# Surrogate-model predictions for materials that may not exist

[ML-r2SCAN+rVV10 with HSE06 band edges] YCuS₂(100)/Cu₂CdSnS₄(001) stack: valence band offset of the film with respect to the substrate = -0.81 eV
[ML-r²SCAN] Np₆O (Pmma): estimated band gap = 0.00 eV
[ML-r2SCAN+rVV10] MoP(101̄0)/Pd(111) stack (remark: this method failed a lab check): ideal work of separation = 3.91 J m-2
[ML-r²SCAN] CrHf3C4 (Pm-3m): electron-phonon resistivity at 300 K = 41.5 μΩ·cm
[ML-r²SCAN] BiLu₄W₅ (P4/m): estimated band gap = 0.00 eV
[an ML model of a learned potential] amorphous germanium-tellurium-selenium-sulfur (17 at.% Ge, 30 at.% Te, 29 at.% Se and 24 at.% S): mass per unit volume = 4.16 g cm⁻³
[ML-G0W0 with spin-orbit coupling] GaHf₂KO₆ (R3̄): estimated band gap = 7.00 eV
[ML-r²SCAN] Dy₂InSe (P6₃/mmc), (101̄0) surface plane: work function φ = 3.23 eV
[ML-r²SCAN] HfNi₂Si₂/α-Ga₂O₃(112̄0) metal-semiconductor junction: interface energy = -1.96 J m-2
[an ML model of a learned potential] amorphous germanium-arsenic-sulfur (11 at.% Ge, 25 at.% As and 64 at.% S): mass per unit volume = 2.73 g cm⁻³
[ML-r2SCAN+U] Hg₃LiO₉V₃ (P1̄): average electron effective mass = 1.95 m₀
[ML-r²SCAN] La3Y2Hf2Cu4AgPt2 (F-43m): ħω_p = 2.80 eV
[ML-r²SCAN] CaSeO4 (P21/c), (100) surface: surface energy per unit area = 0.41 J m-2
[ML-r²SCAN] zirconium-aluminum-silicon metallic glass (48 at.% Zr, 39 at.% Al and 13 at.% Si) (remark: a learned potential made the glass; the modulus is about 15% above a fully relaxed glass's): E = 124 GPa
[ML-HSE06 with spin-orbit coupling where it matters, averaged at 300 K, over all directions] Bi₂Se₆Sr₃ (R3̄m): ⟨m_h*⟩ (HSE06) = 0.67 m₀
[ML-r²SCAN] LuMg₆NaSe₈ (P3̄m1), temperature: 300: lattice contribution to the thermal conductivity at 300 K (directional average, single isotope per element, r2SCAN + BTE) = 6.7 W m⁻¹ K⁻¹